Machine-learning estimates for real and hypothetical materials.

amorphous SiO2/HfO2 gate stack with 75% Be–25% Y oxide dipole layer by ML-r2SCAN (remark: a learned potential made the glass; this method failed a lab check; the HfO2 is largely crystalline) => threshold-voltage change (ΔVTH) -0.070 V
amorphous SiO2/HfO2 with an oxide layer of 75% Ba and 25% Zr by ML-r2SCAN (remark: a learned potential made the glass; this method failed a lab check; the HfO2 is largely crystalline) => threshold-voltage change (ΔVTH) -1.134 V
amorphous SiO2/HfO2 with an oxide layer of 75% V and 25% Po by ML-r2SCAN (remark: a learned potential made the glass; this method failed a lab check; the HfO2 is largely crystalline) => threshold-voltage change (ΔVTH) -0.601 V
amorphous SiO2/HfO2 gate stack with 75% Al–25% C oxide dipole layer by ML-r2SCAN (remark: a learned potential made the glass; this method failed a lab check; the HfO2 is largely crystalline) => threshold-voltage change (ΔVTH) 0.085 V
amorphous SiO2/HfO2 gate stack with 75% Sr–25% Tc oxide dipole layer by ML-r2SCAN (remark: a learned potential made the glass; this method failed a lab check; the HfO2 is largely crystalline) => threshold-voltage change (ΔVTH) -0.868 V
amorphous SiO2/HfO2 gate stack with 50% Ta–50% Y oxide dipole layer by ML-r2SCAN (remark: a learned potential made the glass; this method failed a lab check; the HfO2 is largely crystalline) => threshold-voltage change (ΔVTH) -0.194 V
amorphous SiO2/HfO2 gate stack with 75% W–25% Nd oxide dipole layer by ML-r2SCAN (remark: a learned potential made the glass; this method failed a lab check; the HfO2 is largely crystalline) => threshold-voltage change (ΔVTH) -0.290 V
amorphous SiO2/HfO2 gate stack with 75% Mg–25% Yb oxide dipole layer by ML-r2SCAN (remark: a learned potential made the glass; this method failed a lab check; the HfO2 is largely crystalline) => threshold-voltage change (ΔVTH) -0.333 V
amorphous SiO2/HfO2 with a mixed-oxide dipole layer (50% Nb, 50% Ho, 10.9×10¹⁴ cations/cm²) by ML-r2SCAN (remark: a learned potential made the glass; this method failed a lab check; the HfO2 is largely crystalline) => threshold-voltage change (ΔVTH) -0.143 V
amorphous SiO2/HfO2 with an oxide layer of 75% Cs and 25% Ti by ML-r2SCAN (remark: a learned potential made the glass; this method failed a lab check; the HfO2 is largely crystalline) => threshold-voltage change (ΔVTH) -1.722 V
amorphous SiO2/HfO2 gate stack with 75% Ge–25% Y oxide dipole layer by ML-r2SCAN (remark: a learned potential made the glass; this method failed a lab check; the HfO2 is largely crystalline) => threshold-voltage change (ΔVTH) -0.118 V
amorphous SiO2/HfO2 with an oxide layer of 75% Sn and 25% Ti by ML-r2SCAN (remark: a learned potential made the glass; this method failed a lab check; the HfO2 is largely crystalline) => threshold-voltage change (ΔVTH) -0.071 V
amorphous SiO2/HfO2 with an oxide layer of 75% Te and 25% Nb by ML-r2SCAN (remark: a learned potential made the glass; this method failed a lab check; the HfO2 is largely crystalline) => threshold-voltage change (ΔVTH) -0.803 V
amorphous SiO2/HfO2 with an oxide layer of 75% Ta and 25% Nd by ML-r2SCAN (remark: a learned potential made the glass; this method failed a lab check; the HfO2 is largely crystalline) => threshold-voltage change (ΔVTH) -0.223 V
amorphous SiO2/HfO2 with a mixed-oxide dipole layer (50% Ga, 50% La, 3.6×10¹⁴ cations/cm²) by ML-r2SCAN (remark: a learned potential made the glass; this method failed a lab check; the HfO2 is largely crystalline) => threshold-voltage change (ΔVTH) -0.357 V
amorphous SiO2/HfO2 gate stack with 50% Ag–50% Sr oxide dipole layer by ML-r2SCAN (remark: a learned potential made the glass; this method failed a lab check; the HfO2 is largely crystalline) => threshold-voltage change (ΔVTH) -1.169 V
amorphous SiO2/HfO2 gate stack with 75% Pm–25% Sr oxide dipole layer by ML-r2SCAN (remark: a learned potential made the glass; this method failed a lab check; the HfO2 is largely crystalline) => threshold-voltage change (ΔVTH) -0.748 V
amorphous SiO2/HfO2 gate stack with 75% Mg–25% Mo oxide dipole layer by ML-r2SCAN (remark: a learned potential made the glass; this method failed a lab check; the HfO2 is largely crystalline) => threshold-voltage change (ΔVTH) -0.279 V
amorphous SiO2/HfO2 with an oxide layer of 75% Ti and 25% Eu by ML-r2SCAN (remark: a learned potential made the glass; this method failed a lab check; the HfO2 is largely crystalline) => threshold-voltage change (ΔVTH) -0.143 V
amorphous SiO2/HfO2 gate stack with 50% Cs–50% Pr oxide dipole layer by ML-r2SCAN (remark: a learned potential made the glass; this method failed a lab check; the HfO2 is largely crystalline) => threshold-voltage change (ΔVTH) -1.305 V
amorphous SiO2/HfO2 with a mixed-oxide dipole layer (50% Sn, 50% Mg, 10.9×10¹⁴ cations/cm²) by ML-r2SCAN (remark: a learned potential made the glass; this method failed a lab check; the HfO2 is largely crystalline) => threshold-voltage change (ΔVTH) -0.170 V
amorphous SiO2/HfO2 gate stack with 75% Ga–25% Y oxide dipole layer by ML-r2SCAN (remark: a learned potential made the glass; this method failed a lab check; the HfO2 is largely crystalline) => threshold-voltage change (ΔVTH) -0.034 V
amorphous SiO2/HfO2 gate stack with 50% Ta–50% Sn oxide dipole layer by ML-r2SCAN (remark: a learned potential made the glass; this method failed a lab check; the HfO2 is largely crystalline) => threshold-voltage change (ΔVTH) -0.164 V
amorphous SiO2/HfO2 with an oxide layer of 75% Dy and 25% Na by ML-r2SCAN (remark: a learned potential made the glass; this method failed a lab check; the HfO2 is largely crystalline) => threshold-voltage change (ΔVTH) -0.805 V
amorphous SiO2/HfO2 gate stack with 75% Lu–25% Sn oxide dipole layer by ML-r2SCAN (remark: a learned potential made the glass; this method failed a lab check; the HfO2 is largely crystalline) => threshold-voltage change (ΔVTH) -0.201 V
amorphous SiO2/HfO2 gate stack with 50% Sn–50% Sr oxide dipole layer by ML-r2SCAN (remark: a learned potential made the glass; this method failed a lab check; the HfO2 is largely crystalline) => threshold-voltage change (ΔVTH) -0.634 V
stack with Tm oxide between amorphous SiO2 and amorphous HfO2 at a coverage of 3.6×10¹⁴ cations/cm² by ML-r2SCAN (remark: a learned potential made the glass; this method failed a lab check; the HfO2 is largely crystalline) => threshold-voltage change (ΔVTH) -0.244 V
amorphous SiO2/HfO2 gate stack with 50% Pr–50% Zr oxide dipole layer by ML-r2SCAN (remark: a learned potential made the glass; this method failed a lab check; the HfO2 is largely crystalline) => threshold-voltage change (ΔVTH) -0.373 V
amorphous SiO2/HfO2 with an oxide layer of 75% La and 25% Mo by ML-r2SCAN (remark: a learned potential made the glass; this method failed a lab check; the HfO2 is largely crystalline) => threshold-voltage change (ΔVTH) -0.517 V
amorphous SiO2/HfO2 gate stack with 50% Sc–50% Rb oxide dipole layer by ML-r2SCAN (remark: a learned potential made the glass; this method failed a lab check; the HfO2 is largely crystalline) => threshold-voltage change (ΔVTH) -1.118 V
amorphous SiO2/HfO2 gate stack with 75% Dy–25% Rb oxide dipole layer by ML-r2SCAN (remark: a learned potential made the glass; this method failed a lab check; the HfO2 is largely crystalline) => threshold-voltage change (ΔVTH) -0.798 V